Task: estimate the ML-r2SCAN meta-GGA result for the (221) surface of cubic Nb3Zr (Pm-3n).
Answer: WF 3.66 eV

Q: What does ML-r²SCAN with HSE06 band edges give for the point defect Li_i in tetragonal CdGa2Se4 (I-4) (Δμ at the growth limit of lowest defect ΔHf) (remark: further charges may be stable)?
A: The defect formation energy at mid-gap is 0.02 eV.

Q: What does ML-r²SCAN with HSE06 band edges give for the point defect O_P in trigonal AlGeP (P3m1) (remark: further charges may be stable)?
A: The (+/0) defect level above the top of the valence band is 0.35 eV.

Q: What does ML-r2SCAN meta-GGA give for cubic LaYSi2S7 (Pa-3)?
A: The bulk modulus is 58 GPa.

Q: What does ML-r2SCAN meta-GGA give for amorphous SiO2/HfO2 with a dipole layer of Pt oxide (remark: a learned potential made the glass; this method failed a lab check; the HfO2 is largely crystalline)?
A: The change in threshold voltage is -0.382 V.

Task: estimate the ML-r2SCAN meta-GGA result for LaNiY2 (Cmcm).
Answer: mean linear CTE at 300 K 10.6 ppm/K

Task: estimate the ML-r²SCAN+rVV10 with HSE06 band edges result for P4/nmm WO3(001) on P4/nmm ThOSe(001).
Answer: barrier height for holes going from WO3 to ThOSe -2.35 eV

Task: estimate the ML-r²SCAN+rVV10 result for 1L-BiOBr contacted by Bi(01-12).
Answer: work of adhesion W_adh for rigid separation 0.25 J/m2